Estimated by a model fitted to DFT

ML-estimated hybrid DFT (HSE06) gives a complex of a Na dopant on a La site and interstitial Co in A-type La2O3 an E_bind (Na(La)^-2 + Co(i)^-1 → (Na(La)-Co(i))^-3, positive if bound) of 0.23 eV.

ML-estimated hybrid DFT (HSE06) predicts that Cl on O's site next to Sb on Zn's site in wurtzite ZnO (P63mc) has an E_bind (E_F at midgap, positive if bound) of -1.45 eV.

ML-estimated hybrid DFT (HSE06) gives a complex of a Se dopant on an O site and a W dopant on a Hf site in HfSiO4 (I41/amd, #141) (remark: shallow levels aren't counted) a transition level ε(0/-1) measured from the VBM of 5.35 eV.

estimated hybrid DFT (HSE06) predicts that a complex of interstitial H and interstitial O in tungstenite (WS2) (P63/mmc, #194) has an E_bind (E_F at the CBM, positive if bound) of 0.84 eV.

ML-predicted hybrid DFT (HSE06) predicts that a complex of a N dopant on an O site and a Na dopant on an Al site in corundum (Al2O3) (remark: shallow levels aren't counted) has a transition level ε(0/-1) measured from the VBM of 2.34 eV.

surrogate hybrid DFT (HSE06) predicts that a complex of a Hf dopant on a B site and an Y dopant on a B site in zinc-blende BN (remark: shallow levels aren't counted) has a transition level ε(+1/0) measured from the VBM of 4.7 eV.

ML-estimated hybrid DFT (HSE06) gives a complex of Te on a lattice site and interstitial Li in Ge (remark: shallow levels aren't counted) a transition level ε(+3/+1) measured from the VBM of 0.44 eV.

ML-DFT (r2SCAN) gives Sn interstitial migration in orthorhombic Si2N2O (Cmc21, #36) (q = 0) a migration barrier of 0.89 eV.

estimated hybrid DFT (HSE06) gives a complex of interstitial K and interstitial O in GaAs an E_bind (K(i)^+1 + O(i)^0 → (K(i)-O(i))^+1, positive if bound) of 0.27 eV.

surrogate hybrid DFT (HSE06) gives Mg on C's site next to interstitial Cl in C (Fd-3m) an E_bind (Mg(C)^-1 + Cl(i)^0 → (Mg(C)-Cl(i))^-1, positive if bound) of 4.36 eV.

ML-hybrid DFT (HSE06) predicts that a complex of a S dopant on a N site and a vacant N site in GaN has an E_bind (S(N)^+1 + Vac(N)^0 → (S(N)-Vac(N))^+1, positive if bound) of 0.42 eV.

estimated hybrid DFT (HSE06) predicts that a complex of a N dopant on an O site and a P dopant on a Hf site in monoclinic HfO2 (P21/c, #14) (remark: shallow levels aren't counted) has a transition level ε(-2/-4) measured from the VBM of 5.45 eV.

surrogate hybrid DFT (HSE06) predicts that a complex of a Mg dopant on a Zn site and a W dopant on a Zn site in InGaZnO4 (P2/m, #10) (compositionally ordered alloy) (remark: shallow levels aren't counted) has a transition level ε(+2/+1) measured down from the CBM of 0.28 eV.

ML-estimated DFT (r2SCAN) predicts that C migration by the vacancy mechanism in ZnSe (F-43m) (zinc-blende, on Se's site, paired with a vacancy of Se, charge -2) has a migration barrier of 2.34 eV.

estimated hybrid DFT (HSE06) gives a complex of a C antisite on the Si site and a Mo dopant on a C site in 4H-SiC an E_bind (C(Si)^0 + Mo(C)^+1 → (C(Si)-Mo(C))^+1, positive if bound) of 2.13 eV.

estimated hybrid DFT (HSE06) predicts that a complex of an As dopant on a Ge site and a Zn dopant on a Ge site in rutile GeO2 (P42/mnm, #136) has an E_bind (As(Ge)^+1 + Zn(Ge)^-2 → (As(Ge)-Zn(Ge))^-1, positive if bound) of 1.05 eV.